{"formula": "ZnTlRb₂SiAs₃", "sg": "P-4m2, No. 115", "xc": "ML-r²SCAN+rVV10 shifted to the HSE06 gap", "zero-frequency electronic birefringence Δn(0)": 0.41}
{"formula": "Re₉Co₅Al₃La₄Ge₂", "sg": "Cm, No. 8", "xc": "ML-r²SCAN", "visible light transmittance of a 10 nm film [%]": 18.2}
{"formula": "YAu3Sc4O12", "sg": "P-1", "xc": "ML-r²SCAN", "m_e* (DOS) [mₑ]": 3.1}
{"formula": "CoAgCsCl₄", "sg": "P2₁/m, No. 11", "xc": "ML-r²SCAN+U shifted to the HSE06 gap", "α_direct at λ = 589 nm [per μm]": 0.0}
{"formula": "C₃₂H₃₆MoN₄", "sg": "P-1, No. 2", "xc": "ML-r²SCAN+rVV10 shifted to the HSE06 gap", "zero-frequency electronic refractive index": 1.92}
{"formula": "In₃PtCu₄Te₈", "sg": "P-4, No. 81", "xc": "ML-r²SCAN", "Fermi-level spin polarization magnitude [%]": 2.9}
{"formula": "HfCr₂MnS₆", "sg": "R3, No. 146", "xc": "ML-r²SCAN", "splitting of the top two valence bands [eV]": 0.101}
{"formula": "monoclinic Al₂O₃(100)/RuSi(110) heterostructure", "xc": "ML-r²SCAN+rVV10 with HSE06 band edges", "conduction band discontinuity ΔE_c (positive if higher in the film) [eV]": 2.55}
{"formula": "Re₄Zr₉B", "sg": "P6/mmm, No. 191", "xc": "ML-r²SCAN", "R(450 nm) [%]": 55.1}
{"formula": "Mg5In2S8", "sg": "I-4m2", "xc": "ML-r²SCAN", "elastic modulus [GPa]": 53}
{"formula": "SrBaMn10", "sg": "Pmmm", "xc": "ML-r²SCAN", "bare conduction-electron plasma energy E_p [eV]": 2.15}
{"formula": "Ac8Fe4B3RhO24", "sg": "Cmcm", "xc": "ML-r²SCAN", "site magnetic moment (max.) [μB]": 3.82}
{"formula": "Ag₂PtRhBa₈", "sg": "P2/m, No. 10", "xc": "ML-r²SCAN", "R(650 nm) [%]": 54.1}
{"formula": "V₂Ba₃H₂O₅", "sg": "Immm, No. 71", "case": "evaluated at temperature T = 300 K", "xc": "ML-r²SCAN", "c-axis phonon thermal conductivity k_ph [W m⁻¹ K⁻¹]": 4.3}
{"formula": "CoSc₃Sr₃Si₄", "sg": "Pc, No. 7", "xc": "ML-r²SCAN", "magnetic polarization J [T]": 0.006}
{"formula": "RhMgAgSe₃", "sg": "Cm, No. 8", "xc": "ML-r²SCAN+rVV10 and r²SCAN", "largest piezoelectric shear constant d [pC/N]": 16.0}